Values estimated by a neural network for known or invented materials (not simulated directly):

| Formula | Symmetry | Functional | Static relative permittivity |
|---|---|---|---|
| Al31RhO48 | No. 2 | ML-r2SCAN and HSE06 | 8.9 |
| K4Cr3In2F15 | P63/m | ML-r2SCAN+U and HSE06 | 9.6 |
| NaAlSiO4 | No. 7 | ML-r²SCAN | 4.99 |
| BaBeTe2 | No. 115 | ML-r2SCAN and r2SCAN+rVV10 | 12.9 |
| Sr2ScCd2As2I5 | C2/c | ML-r2SCAN and r2SCAN+rVV10 | 11.9 |
| BaNb(BO3)2 | No. 148 | ML-r²SCAN | 13.4 |
| Sn5Ge2Pt2PbBr20 | No. 63 | ML-r2SCAN and r2SCAN+rVV10 | 20.6 |
| BiAs3O6 | P-3 | ML-r2SCAN+rVV10 and HSE06 | 11.2 |
| Mg4CdTe5 | Cmc21 | ML-r2SCANh | 7.7 |
| KSCN | No. 160 | ML-r²SCAN | 4.63 |
| NaGaGeO4 | No. 173 | ML-r²SCAN | 6.46 |
| BeZnSi2P4 | No. 82 | ML-r²SCAN | 10.6 |
| Dy7SnSb7Te21S2 | P1 | ML-r²SCAN | 49.2 |
| SrS2O5 | Pmmn | ML-r2SCAN+U and HSE06 | 7.1 |
| Sr2BeSi2O7 | P-421m | ML-r²SCAN | 7.8 |
| Gd10TaNb9O40 | No. 5 | ML-r²SCAN | 27.9 |
| Y3LaO6 | No. 148 | ML-r²SCAN | 13.9 |
| Sr2CoHfO6 | No. 225 | ML-r2SCAN+U, with HSE06's ε∞ | 25.7 |
| RbYO2 | No. 15 | ML-r²SCAN | 13.6 |
| ScMo(BO3)2 | No. 148 | ML-r2SCAN+U, with HSE06's ε∞ | 9.8 |
| BeCa2O3 | No. 164 | ML-r²SCAN | 13.9 |
| La2CaO4 | No. 64 | ML-r²SCAN | 31.5 |
| Cs4NaInHg2Sb4 | No. 72 | ML-r2SCAN and r2SCAN+rVV10 | 14.1 |
| SrPdF4 | No. 140 | ML-r²SCAN | 5.69 |
| RbNa2CrO4 | No. 121 | ML-r2SCAN+U, with HSE06's ε∞ | 7.0 |
| LaYCrO6 | P4/nmm | ML-r²SCAN | 17.7 |
| LiWCl6 | No. 1 | ML-r2SCAN+U+rVV10 and HSE06 | 7.0 |
| La3NbO7 | No. 63 | ML-r2SCAN, with HSE06's ε∞ | 59.6 |
| Cs4Zn6Te9O26 | No. 15 | ML-r²SCAN | 11.3 |
| Cs3GaP2 | No. 15 | ML-r2SCAN and r2SCAN+rVV10 | 11.1 |
| SrAc2O4 | No. 122 | ML-r²SCAN | 30.1 |
| La2SiGeSe6 | No. 71 | ML-r2SCANh | 26.8 |